# Predictions of a model fitted to DFT for possibly hypothetical materials (not calculations)

We ran ML-r2SCAN meta-GGA on CsRbCa2ZrNb2O10 (Pmc21) and found that its compression modulus is 79 GPa.